Estimates, from a fitted model

# ML-estimated volume per atom [Å³]; ML-estimated melting point [kelvins]
LiYV2O7 12.99, 1294
Na2.25Pr0.75Ag 31.8, 594
Sc2MnV2H5 9.44, 1374
MnAsPt4 15.41, 1462
Hg3Si2N4I2 20.6, 938
KP2H4MnO9 (No. 2) 11.22, 816
ErMgB4 10.59, 2255
Li3LuFe4O12 9.47, 1382
PrPtGa 20.8, 1618
Sm2Mo3Se2Br2O17 16.17, 1078
Cs2Na14Eu3O14 15.85, 1283
MgLiP3S9 22.6, 760
Rb3Li4Sm7O14 15.41, 1921
AlS4Cl4 27.1, 329
Si2SnSe3S3 26.1, 915
Ce3H3O6Ta 12.58, 1691